These calculated values have been blurred a little, so none is exact

crystal	symmetry	case	functional	remark	result
polar orthorhombic HfO2	Pca21	nearest-neighbor pair of silicon on the hafnium site and fluorine substituting for oxygen	approximate HSE06	some electrons of F_O–Si_Hf(-2) may be the host's own	binding energy (positive if they attract) (F_O(0) + Si_Hf(-2) → F_O–Si_Hf(-2)) 0.89 eV
diamond cubic Si	Fd-3m	C substituting for Si as a nearest neighbour of the P_Si substitutional defect	approximate HSE06	-	binding energy (positive if they attract) (Fermi level at the valence band's top) -0.92 eV
hexagonal GaN	-	Ca on Ga's site next to a vacancy of Ga	approximate HSE06	Ca_Ga–v_Ga(-4) may not be converged; Ca_Ga–v_Ga can rearrange into a lower defect	binding energy (Fermi level at the conduction band's bottom) -0.78 eV
antiferrodistortive SrTiO3	-	single La atom replacing Sr in the first coordination shell of Nb on the Ti sublattice	approximate HSE06	sensitive to the host's soft mode; the perfect host can distort, which the reference lacks	binding energy (positive if they attract) (between neutral defects) -0.23 eV